MnTiO$_{4}$ (P2/c, no. 13), absolute temperature 300 K
functional: ML-r2SCAN+U
lattice thermal conductivity κ$_{l}$ in the absence of isotopic disorder: 13.1 W m-1 K-1

Cd2Ga4SiP4S4 (P-4)
functional: ML-r²SCAN
formation energy from the elements: -0.60 eV per atom

monolayer BiOCl on ZrSiSe
functional: ML-r2SCAN+rVV10 with HSE06 band edges
remark: this method failed a lab check
Φ$_{Bn}$: 0.22 eV

YFe$_{4}$P$_{12}$ (R$\bar{3}$, no. 148)
functional: ML-r²SCAN
rigidity modulus: 128 GPa